Estimated by a model fitted to DFT

crystal, functional, remark, work of separation [J/m²]
SrCN2 (01-12) deposited on MgAl2C2 (10-11), estimated r²SCAN+rVV10, -, 1.02
CoSi2 (110) deposited on HfSiO4 (101), estimated r²SCAN+rVV10, this method failed a lab check: work of separation, 0.96
InF3 (0001) deposited on Ca3VN3 (010), estimated r²SCAN+rVV10, -, 1.95
ScSe (100) deposited on PdCu3 (111), estimated r²SCAN+rVV10, -, 1.91
W5Si3 (100) deposited on V5Si3 (110), estimated r²SCAN+rVV10, -, 3.59
FeAs2 (010) deposited on SrGeTeO6 (11-20), estimated r²SCAN+rVV10, -, 1.55
CoGa (110) deposited on CaI2 (0001), estimated r²SCAN+rVV10, this method failed a lab check: work of separation, 0.25
HoTl (100) deposited on PbTe (100), estimated r²SCAN+rVV10, this method failed a lab check: work of separation, 1.84
CoSi2 (110) deposited on Gd3GaO6 (110), estimated r²SCAN+rVV10, this method failed a lab check: work of separation, 1.17
TmIn3 (111) deposited on Nb2O5 (100), estimated r²SCAN+rVV10, this method failed a lab check: work of separation, 1.12
Nb3Te (100) deposited on AgIn5Se8 (001), estimated r²SCAN+rVV10, this method failed a lab check: work of separation, 2.29
Pm-3m YPt3(100) on Fm-3m Ag(100), estimated r²SCAN+rVV10, -, 3.48
LaTaO4 (001) deposited on Si (110), estimated r²SCAN+rVV10, -, 1.16
LaMg3 (110) deposited on RbAlF4 (001), estimated r²SCAN+rVV10, this method failed a lab check: work of separation, 0.29
Fm-3m Ni(111) on P6/mmm BaAg5(0001), estimated r²SCAN+rVV10, -, 2.53
Nb5Te4 (110) deposited on Au (100), estimated r²SCAN+rVV10, -, 1.34